{"compound": "tetragonal RbMg4As3", "space_group": "P4/mmm, No. 123", "method": "ML-r2SCAN and r2SCAN+rVV10", "refractive index anisotropy (Δn)": 0.140}
{"compound": "monoclinic Ag2CaMnO4", "space_group": "P2/m, No. 10", "method": "ML-HSE06 hybrid DFT", "refractive index anisotropy (Δn)": 0.239}
{"compound": "rhombohedral Zn2FeGa3O8", "space_group": "R-3m, No. 166", "method": "ML-r2SCAN+U and HSE06", "refractive index anisotropy (Δn)": 0.033}
{"compound": "monoclinic cadmium metaphosphate", "space_group": "C2/m, No. 12", "method": "ML-HSE06 hybrid DFT", "refractive index anisotropy (Δn)": 0.036}
{"compound": "orthorhombic Cr2HfWO8", "space_group": "Cmmm, No. 65", "method": "ML-r2SCAN+U and HSE06", "refractive index anisotropy (Δn)": 0.245}
{"compound": "rhombohedral CrFeO6", "space_group": "R-3, No. 148", "method": "ML-HSE06 hybrid DFT", "refractive index anisotropy (Δn)": 0.249}
{"compound": "monoclinic NiAlCOBr4", "space_group": "P2_1, No. 4", "method": "ML-HSE06 hybrid DFT", "refractive index anisotropy (Δn)": 0.122}
{"compound": "orthorhombic CuCoO(PO4)", "space_group": "Pnma, No. 62", "method": "ML-HSE06 hybrid DFT", "refractive index anisotropy (Δn)": 0.133}
{"compound": "NiP16Pd3", "space_group": "Cc", "method": "ML-r2SCAN meta-GGA", "refractive index anisotropy (Δn)": 0.110}
{"compound": "orthorhombic ZnGaO(PO4)", "space_group": "Pnma, No. 62", "method": "ML-HSE06 hybrid DFT", "refractive index anisotropy (Δn)": 0.031}
{"compound": "tetragonal thorium orthosilicate", "space_group": "I4_1/a, No. 88", "method": "ML-HSE06, of the electrons alone, at long wavelengths", "refractive index anisotropy (Δn)": 0.021}
{"compound": "orthorhombic MgBeSe2", "space_group": "Pna2_1, No. 33", "method": "ML-HSE06 hybrid DFT", "refractive index anisotropy (Δn)": 0.029}